Surrogate-model predictions

1. m-HfO₂, complex formed by beryllium incorporated on the hafnium sublattice and silver incorporated on the hafnium sublattice: ML-predicted HSE (remark: shallow levels aren't counted) transition level above valence band (-2/-3) 1.83 eV